Approximate values from a learned model for known or invented materials (not simulated directly):

ML-r2SCAN predicts that Ti4Pd4Au [I4/mmm] has a G-modulus of 55 GPa.

ML-r2SCAN predicts that La₄AlN₅ [I4, tetragonal] has a B_0 of 117 GPa.

ML-r²SCAN+rVV10 gives amorphous Al59Ni41 oxide (remark: a learned potential made the glass) a Young's modulus of 138 GPa.

ML-r²SCAN with HSE06 band edges gives Nb3Ir on diamond(111) (remark: this method failed a lab check) a Schottky barrier height for electrons of 4.03 eV.

ML-r2SCAN predicts that Cs₂NaAl₃F₁₂ [P2₁/m, monoclinic] (at 300 K) has a lattice thermal conductivity κ_l in the absence of isotopic disorder of 1.37 W/(m K).

ML-r2SCAN predicts that Mg4Te3O [R3m] has a lattice contribution to the thermal conductivity at 300 K (directional average, single isotope per element, r2SCAN + BTE) of 4.9 W/(m K).

ML-HSE06 predicts that Y₀.₅₃Ta₀.₃₂La₀.₁Si₀.₀₅O₁.₈₄₅ glass (remark: a learned potential made the glass) has an estimated band gap including tail states of 5.03 eV.

ML-r2SCAN gives Lu₂Rh₉B₆ [P6/mmm, hexagonal] a B_0 of 230 GPa.

ML-r²SCAN+U predicts that Bi3O5 [P-1] has a G-modulus of 30.5 GPa.

ML-r2SCAN predicts that PaAl₆SbOs₂Pd [P2₁/m, monoclinic] (remark: without LO-TO splitting) has a highest optical phonon frequency at Γ of 402 1/cm.

ML-HSE06 gives the point defect S(Si) in Ag₂BeSiS₄ [I4̄, tetragonal] (remark: further charges may be stable) an ε(+1/0) − E_v of 0.92 eV.

ML-r2SCAN predicts that the a-SiO₂/a-HfO₂ heterostructure with a ternary oxide interlayer of 75 cation% Nd and 25 cation% Mg (remark: a learned potential made the glass; this method failed a lab check; the HfO2 is largely crystalline) has a ΔV_T of -0.543 V.

ML-RPBE predicts that Zn₂Ag₈SnRu₁₅Pt₄(112̄0) [P3̄m1, trigonal] has an E_ads(N) from RPBE of -0.32 eV.

ML-r2SCAN predicts that Sr₂NiTe₄ [Pbam, orthorhombic] has a G-modulus of 15.2 GPa.

ML-r2SCAN gives Ca₂MoOsAl₄ [P2₁/m, monoclinic] a G-modulus of 42.5 GPa.

ML-r2SCAN predicts that a HfTi gate on a-HfO₂, with 2 O/nm² at the interface (remark: a learned potential made the glass; this method failed a lab check) has an effective workfunction Φ_eff of 3.55 eV.

ML-r2SCAN gives the point defect V(Cu)[0] in Sc₃CuSi₃ [Pnma, orthorhombic] (Cu-rich) an E_form of 1.53 eV.

ML-r2SCAN predicts that the (40-1) surface of Mn2TiTe6 [C2/m] has a work function of 5.11 eV.

ML-DD-RSH-CAM predicts that the point defect Sᵢ in BaY₂S₄ [Pnma, orthorhombic] (remark: further charges may be stable) has an ε(+1/0) − E_v of 0.71 eV.

ML-PBEsol gives SrPt₄ [I4̄3m, cubic] a heat of formation of -0.52 eV/atom.

ML-r²SCAN+rVV10 with HSE06 band edges predicts that the point defect Hᵢ in Nb₂S₉ [P1̄, triclinic] (remark: further charges may be stable) has an ε(+1/0) − E_v of 0.30 eV.

ML-HSEsol gives Mg₉Zn₂AsS₁₂ [Cm, monoclinic] an estimated bandgap energy of 1.20 eV.

ML-r²SCAN+rVV10 with HSE06 band edges gives a film of P3₁21 AlPO₄(0001) on P6₃/m AcBr₃(101̄0) a valence-band edge of AlPO₄ above that of AcBr₃ of -1.67 eV.

ML-r2SCAN predicts that ScPd₆Ga(010) [Cmmm, orthorhombic] has a work function of 4.64 eV.

ML-HSE06+D3 predicts that the point defect V(Te)[0] in FrAc₂SbTe₂ [P3̄m1, trigonal] (Te-rich) has an E_form of 4.34 eV.

ML-r2SCAN gives a solid solution of mercury in molybdenum at a temperature of 500 K a grain-boundary segregation free energy ΔG_seg of -1.31 eV.

ML-r2SCAN predicts that SrCuGe₂O₆ [P2₁/c, monoclinic] (remark: without LO-TO splitting) has a highest optical phonon frequency at Γ of 850 1/cm.

ML-r²SCAN+U and HSE06 predicts that CaSc₂InNi₂O₁₀ [P1̄, triclinic] has an ε_∞ of 5.78.

ML-DD-RSH-CAM gives interstitial H in WMoS4 [Amm2] (remark: further charges may be stable) an ε(+1/0) − E_v of 0.97 eV.

ML-r²SCAN+rVV10 predicts that Sc₂Tl₃GeBiSe₈ [C2, monoclinic] has a heat of formation of -0.92 eV/atom.

ML-r2SCAN gives LiPd₂Ga [P4/mmm, tetragonal] a plasma energy ħω_p (r2SCAN) of 6.05 eV.

ML-r²SCAN+rVV10 predicts that the Zr-ended CaZrO₃(010) (orthorhombic perovskite structure)–Sb(0001) interface (remark: this method failed a lab check) has an interfacial work of separation of 0.43 J/m^2.